LiSrP3O9 in P-1, paired Sr-on-Li and Li-on-Sr antisites, charge: 0 / ML-r2SCAN meta-GGA / formation energy of a pair of neighbouring anti-site defects 1.6 eV
RaSrGa4O8 in Imm2 / ML-r2SCAN meta-GGA (remark: without LO-TO splitting) / highest Γ-point phonon frequency 791 cm⁻¹
I in Al at 450 K / ML-r2SCAN meta-GGA / grain boundary segregation free energy -1.8 eV
NbCrN on AlN (0001) / ML-r2SCAN with HSE06 band edges (remark: this method failed a lab check) / n-type barrier height 3.0 eV